Rough figures, taken from calculations and perturbed at random

P at a site normally held by Si and the O_C substitutional defect side by side in 4H-SiC (P63mc) was studied in approximate HSE06, where its binding energy associated with O_C(+1) + P_Si(+1) → O_C–P_Si(+2) equals 0 eV.
Within approximate HSE06, Ti on Hf's site next to Y on Hf's site in polar orthorhombic HfO2 is found to have a binding energy (positive if they attract) (between neutral defects) of 0.13 eV.
The F_O-V_Si complex in α-quartz SiO2 (P3221) was studied in approximate HSE06 (remark: the host may rearrange around F_O(0)), where its binding energy with pair and constituents neutral equals 6.33 eV.